Rough figures, taken from calculations and perturbed at random

formula, space group, case, functional, remark, result
hafnium oxide (HfO2), Pca21, defect pair of yttrium replacing hafnium and strontium replacing hafnium, approximate hybrid DFT (HSE06), -, transition level above valence band (-1/-3) 1.81 eV
hafnium zirconium oxide (HfZrO4), Pc, "defect pair of magnesium replacing hafnium and magnesium replacing hafnium, an ordered alloy", approximate hybrid DFT (HSE06), the host may rearrange around Mg_Hf–Mg_Hf(0); the host may rearrange around Mg_Hf(+1); a lower state of Mg_Hf(+1) may be missing, binding energy (positive if they attract) (Fermi level at the host's own trapped hole's level) 0.74 eV
α-quartz SiO2, P3221, B on Si's site next to N on O's site, approximate hybrid DFT (HSE06), -, transition level below conduction band (0/-1) 4.77 eV
diamond cubic Si, Fd-3m, defect pair of a tellurium substitutional and a platinum substitutional, approximate hybrid DFT (HSE06), at or just beyond a band edge in HSE06, transition level below conduction band (0/-1) 0.37 eV
theta-Al2O3, C2/m, Mg on Al's site next to Si on Al's site, approximate hybrid DFT (HSE06), -, binding energy (positive if they attract) (Mg_Al(0) + Si_Al(+1) → Mg_Al–Si_Al(+1)) 0.19 eV
bixbyite In2O3, Ia-3, Sn on In's site next to interstitial F, approximate hybrid DFT (HSE06), Sn_In–F_i(+1) is lower with its parts further apart; F_i can rearrange into a lower defect, binding energy (positive if they attract) (Sn_In(+1) + F_i(0) → Sn_In–F_i(+1)) -0.37 eV
4H-SiC, -, defect pair of an oxygen interstitial and antisite carbon on the silicon sublattice, approximate hybrid DFT (HSE06), C_Si–O_i(+1) can rearrange into a lower defect; C_Si–O_i can rearrange into a lower defect, binding energy (positive if they attract) (C_Si(0) + O_i(+1) → C_Si–O_i(+1)) 1.66 eV
hexagonal La2O3, -, defect pair of a vacancy on the oxygen sublattice and a vacancy on the oxygen sublattice, approximate hybrid DFT (HSE06), -, binding energy (positive if they attract) (v_O(+1) + v_O(+1) → v_O–v_O(+2)) -0.11 eV